formula & space group & case & functional & remark & result \\
\hline
monoclinic FeCrO2(OH)2 & Pc & - & ML-r²SCAN+U, with HSE06's ε∞ & - & total (electronic + ionic) dielectric constant 12.2 \\
β-In0.25Ga1.75O3/β-Al0.75Ga1.25O3 on β-In0.25Ga1.75O3(001) & - & - & an ML model of a dielectric-dependent hybrid + spin-orbit coupling & this method failed a lab check & electron barrier from the first layer into the second layer 0.70 eV \\
LaIn0.25Lu0.75O3/NaTa0.5Nb0.5O3 on LaScO3(001) & - & - & an ML model of a dielectric-dependent hybrid + spin-orbit coupling & this method failed a lab check & hole barrier from the first layer into the second layer 0.21 eV \\
orthorhombic FeVO4 & Imma & - & ML-r²SCAN+U, with HSE06's ε∞ & - & total (electronic + ionic) dielectric constant 25.7 \\
monoclinic Zr2Hg3Mo2S3 & C2/m & S/Mo site exchange, charge: 0 & ML-r²SCAN+rVV10 & - & swap energy ΔE_swap for two nearby atoms 4.18 eV \\
monoclinic Y4LaPo7 & Cm & - & ML-r²SCAN & - & shear modulus G 20.9 GPa \\
orthorhombic RbTiCdAs2 & Imma & (011) face & an ML model of the study of adsorption in HSE06+D4 (starting from r²SCAN's structures) & - & ΔE_H* (HSE06+D4) -0.12 eV \\
a-Y19.4Si17.2O63.4 & - & - & ML-r²SCAN+rVV10 & a learned potential made the glass & mass per unit volume 4.02 g/cm^3 \\